compound, space group, method, predicted band gap in the presence of spin-orbit coupling [eV]
ordered Ba0.75Sr2.25NiO4, P1, ML-DFT-HSE06, 3.18